# ML estimates for materials that may not exist (not first-principles results)

When LiCoF4 in P-1 is calculated with ML-r2SCAN+U, the hole mass is 19.3 m0.

When CsLaIn2Cl6 in R3 is calculated with ML-r2SCAN+rVV10, the hole mass is 4.4 m0.

We ran ML-r2SCAN+rVV10 on Cs2NaYAs2 in Ibam and found that its hole mass is 1.05 m0.

When Zn5SnS6 in C2/m is calculated with ML-r2SCAN+rVV10, the hole mass is 0.80 m0.

When Mg2CdO3 in Cmc21 is calculated with ML-DFT (r2SCAN), the hole mass is 2.90 m0.

When Cs2Pb2S3 in C2/c is calculated with ML-r2SCAN+rVV10, the hole mass is 1.40 m0.

When SbBSeS3 in Pbca is calculated with ML-r2SCAN+rVV10, the hole mass is 1.53 m0.

When Sn2WO6 in C2/m is calculated with ML-r2SCAN+U, the hole mass is 1.88 m0.

When BaCrO3 in P4/mmm is calculated with ML-hybrid DFT (HSE06), the hole mass is 2.21 m0.

We ran ML-DFT (r2SCAN) on K6NiF8 in P1 and found that its hole mass is 48 m0.

We ran ML-r2SCAN+rVV10 on ScC3N5 in P-6 and found that its hole mass is 1.98 m0.

We ran ML-DFT (r2SCAN) on K2Nb3O5Cl7 in C2/c and found that its hole mass is 5.5 m0.

We ran ML-DFT (r2SCAN) on Ca4Ta2O9 in P63/m and found that its hole mass is 5.9 m0.

We ran ML-r2SCAN+U, averaged at 300 K on Tl2MgGeS6 in P2_1/c and found that its average effective mass of holes is 1.74 m0.

When Rb3V3Au2Br20 in P21/c is calculated with ML-r2SCAN+rVV10, the hole mass is 6.8 m0.

When Cs6ZrSc2P6O6 in C2/m is calculated with ML-r2SCAN+rVV10, the hole mass is 1.76 m0.